Neural-network predictions for real and hypothetical materials

[ML-r2SCAN meta-GGA] GaN (0001)–Pd interface: interface energy = 0.17 J/m²